# Predictions of a model fitted to DFT for known or invented materials (not first-principles results)

formula, space group, case, method, remark, result
MgZnTe2, No. 33, substitutional antimony impurity at the tellurium site, "an ML model of the study of a defect (r2SCAN, against HSE06's band edges, with one trapped carrier's self-interaction removed)", further charges may be stable, "energy of formation of the defect with the Fermi energy at the gap centre, in the growth limit that favours it 0.6 eV"
amorphous Hf81Zr19 oxynitride with 10% N, -, -, ML-r2SCAN+rVV10, a learned potential made the glass, E-modulus 153 GPa
"amorphous Ga–Si–Se (38 at.% Ga, 6 at.% Si and 56 at.% Se)", -, -, ML-r2SCAN, a learned potential made the glass, ε(0) 11
NaLi2Y3BeRe2O14, No. 20, -, ML-r2SCAN, -, predicted band-gap energy 2.3 eV
Cd3Ir, No. 185, -, ML-r2SCAN, -, modulus of rigidity 31 GPa
"In0.1875Al0.8125As0.125Sb0.875/InxGa1−xSb (x = 0.0625) heterojunction, (001) orientation, at the in-plane lattice constant of AlSb", -, -, ML-HSE06 + spin-orbit coupling, this method failed a lab check, ΔEc (In0.0625Ga0.9375Sb relative to In0.1875Al0.8125As0.125Sb0.875) -0.6 eV
C9H12ClP3O3Zn, No. 2, -, ML-r2SCAN+rVV10, -, predicted band-gap energy 4.3 eV
amorphous ZrAlLaOx (Zr:Al:La = 85:9:6), -, -, ML-r2SCAN+rVV10, a learned potential made the glass, formation energy -3.6 eV per atom
amorphous In0.52P0.48Ox, -, -, ML-r2SCAN+rVV10, a learned potential made the glass, formation energy -2.2 eV per atom
VPO5, No. 2, (11-1) face, ML-r2SCAN, -, surface energy 0.5 J/m2
Cu8Al7RhO16, No. 1, -, ML-r2SCAN, -, predicted band-gap energy 0.4 eV
Sn, No. 141, Ge as a dilute alloying solute, ML-r2SCAN, -, solution energy relative to the elemental solute 0.5 eV
HfNi2Si2/Ga2AsP(110) interface, -, -, ML-r2SCAN, -, energy per unit interface area 1.2 J/m2
AgCoRhF6, No. 163, -, ML-r2SCAN+U, -, hole effective mass 6 m_0
AsS2, No. 5, substitutional chlorine impurity at the sulfur site, ML-HSE06, further charges may be stable, (+1/0) defect level above the top of the valence band 1.2 eV
TaTi4Ni4P4, No. 87, -, ML-r2SCAN, -, E_form -1.0 eV per atom